Q: What does ML-r²SCAN+rVV10 give for a-Ge49Se24Sb16Te11 (remark: a learned potential made the glass)?
A: The formation energy is 0.01 eV/atom.

Q: What does ML-r2SCAN meta-GGA give for the (011) surface of Fe5CoGe2 (Amm2)?
A: The surface energy is 1.69 J/m².

Task: estimate the ML-r2SCAN meta-GGA result for SrCaScBiO6 (R3, No. 146).
Answer: electronic permittivity by r2SCAN 4.38

Task: estimate the ML-r²SCAN with HSE06 band edges result for the V(Na) defect in Cs2NaAl3F12 (R-3m, No. 166) (remark: further charges may be stable).
Answer: transition level above valence band (0/-1) 2.55 eV

Q: What does ML-HSE06 hybrid DFT give for Mg2AsN3 (Imm2, No. 44)?
A: The electronic permittivity is 4.36.

Task: estimate the ML-r²SCAN+rVV10 result for Sb4TeS3 (R3).
Answer: bulk modulus 19.6 GPa

Q: What does ML-r2SCAN meta-GGA give for Zr4TaAl2Fe5Cu (I4mm, No. 107)?
A: The plasma frequency is 2.46 eV.

Task: estimate the ML-r2SCAN meta-GGA result for the neutral V(Ir) defect in CaIrSn (F-43m, No. 216) (iridium-rich environment).
Answer: defect formation energy 0.22 eV